Estimated by a model fitted to DFT

We ran surrogate r2SCAN+rVV10 on a film of K2O(111) on KErTe2(0001) and found that its W_sep is 0.6 J/m^2. When a film of Y3Ge5(010) on Os(10-11) is calculated with surrogate r2SCAN+rVV10, the W_sep is 3.8 J/m^2.